A fitted model's guesses for known or invented materials

NpS8Tl3Y3 (R-3m, #166) was studied in ML-HSE06, where its predicted band gap equals 2.06 eV.
Within ML-r2SCAN, IrRbSi (Fd-3m, #227) is found to have an energy of formation of -0.24 eV/atom.
a GaRh6Zn5(1 3 1) slab (Cmmm, #65) was studied in ML-r2SCAN+D4, where its work function equals 4.76 eV.
amorphous Ge51Se49 was studied in ML-r2SCAN with HSE06's shift (remark: a learned potential made the glass; this method failed a lab check), where its predicted Tauc gap equals 0.82 eV.
Within ML-r2SCAN, Al2Be3Ga2O12Zn3 (Imma, #74) is found to have a static permittivity of 9.7.
Ta_{Zr} in O7Y2Zr2 (C2/m, #12) was studied in ML-HSE06 (remark: further charges may be stable), where its transition level above valence band (+1/0) equals 5.10 eV.
Within ML-r2SCAN+rVV10, Rh(111) in contact with LaPO4(010) (monazite structure) (remark: this method failed a lab check) is found to have a work of separation of 0.77 J/m².
Within an ML model of a dielectric-dependent hybrid + SOC, KTaO3/LaGa0.5Sc0.5O3 on PbZr0.25Ge0.75O3(001) (remark: this method failed a lab check) is found to have a hole barrier from the first layer into the second of -0.17 eV.
Within ML-HSE06 + SOC, an InAs/InSb0.5P0.5 heterostructure (substrate: InP(001)) (remark: this method failed a lab check) is found to have an electron barrier from the first layer into the second of 0.55 eV.
Within ML-r2SCAN+rVV10, Ti23.3Li8.9P4.8O63 glass (remark: a learned potential made the glass) is found to have a density of 3.44 g/cm³.
Within ML-r2SCAN+rVV10 with HSE06 band edges, Pm-3m ScAl3(110) deposited on I-42m Cu2ZnGeS4(110) (remark: this method failed a lab check) is found to have an electron barrier of 0.68 eV.
MgO6ScYZr (R3, #146) was studied in ML-G0W0 with spin-orbit coupling, where its predicted band gap equals 7.14 eV.
Within ML-r2SCAN, NbAl3 on Si(111), with segregated Mg is found to have an interface energy of 1.20 J/m².
a MgSe/Hg0.1875Zn0.375Cd0.125Mg0.3125S heterostructure (substrate: GaAs(001)) was studied in ML-HSE06 + SOC (remark: this method failed a lab check), where its electron barrier from the first layer into the second equals -0.84 eV.
V(110) on LaAlO3(10−10) (rhombohedral perovskite structure) was studied in ML-r2SCAN+rVV10 with HSE06 band edges, where its electron barrier equals 1.37 eV.
Within ML-r2SCAN, a GaNi3Sc4(1 1 0) slab (Im-3m, #229) is found to have a surface energy of 1.38 J/m2.
Sn16.7Sr15.8Zn9.2O58.3 glass was studied in ML-r2SCAN+rVV10 (remark: a learned potential made the glass), where its formation energy equals -2.19 eV/atom.
Y25.6Te12O62.4 glass was studied in ML-r2SCAN (remark: a learned potential made the glass), where its static dielectric constant equals 17.7.
Within ML-HSE06 + SOC, a Sn0.0625Si0.9375/Ge0.1875Si0.8125 heterostructure (substrate: Si0.5Ge0.5(001)) (remark: this method failed a lab check) is found to have a hole barrier from the first layer into the second of -0.02 eV.
Within an ML model of the study of adsorption in HSE06 (starting from r2SCAN+rVV10's structures), an AlMnSi(0 1 0) slab (Cmcm, #63) is found to have an adsorption energy of S by HSE06 of -1.84 eV.
BiN4Pt7Sr2Zr12 (P-4m2, #115) was studied in ML-r2SCAN, where its phonon-limited resistivity at 300 K equals 74 μΩ cm.
Within ML-PBEsol, the (111) surface of Mn2NbSi (P42/n) is found to have a surface energy of 2.91 J/m2.
Within ML-r2SCAN+rVV10, Ce2Cl2N (P-3, #147) is found to have an energy of formation of -2.26 eV/atom.
ClI2O15Sm3 (Immm, #71) was studied in ML-r2SCAN+U (remark: without LO-TO splitting), where its top optical phonon equals 984 cm-1.
amorphous Mg45Fe44Ir11 oxide was studied in ML-r2SCAN+rVV10 (remark: a learned potential made the glass), where its density equals 4.93 g/cm³.
amorphous Al43Y31Si26 oxide was studied in ML-r2SCAN (remark: a learned potential made the glass), where its formation energy equals -3.30 eV/atom.
Within ML-r2SCAN+rVV10, As2LaS6Sr (P2_1/c, #14) is found to have a mean electron mass of 1.28 m_e.
amorphous Al56Se38Ti6 oxynitride with 9% N was studied in an ML model of a learned potential, where its density equals 3.42 g/cm³.
Within ML-r2SCAN+rVV10, amorphous Ge43Fe21Nb18Te18 oxide (remark: a learned potential made the glass) is found to have a density of 4.48 g/cm³.
Within ML-r2SCAN0, Cu2Ga2TeS3 (C2) (remark: without LO-TO splitting) is found to have a top optical phonon of 346 cm-1.
Within ML-r2SCAN, silicon-carbon-oxygen-hydrogen glass (17 at.% Si, 32 at.% C, 5 at.% O and 46 at.% H, 2.309 g/cc) (remark: a learned potential made the glass) is found to have a static dielectric constant of 5.95.
Within ML-r2SCAN, from the Fermi surface, MnCuAu4 (Amm2) is found to have a mean plasma frequency of 5.99 eV.